Estimated by a model fitted to DFT

* zircon, ZrSiO4, interstitial Ca atoms carrying total charge +2: ML-predicted r2SCAN migration barrier 0.28 eV
* diamond, nearest-neighbor pair of an extra, interstitial Na atom and Si on the C site: ML-predicted HSE06 binding energy associated with Si_C(0) + Na_i(+1) → Si_C–Na_i(+1) -0.18 eV
* monoclinic ZrO2 in P21/c, Ge_Zr-Cl_i complex: ML-estimated HSE06 (remark: shallow levels aren't counted) -1/-2 level, VBM-referenced 3.98 eV
* silicon, Se_Si-F_i complex: ML-predicted HSE06 binding energy with the Fermi level at the valence band's top 0.05 eV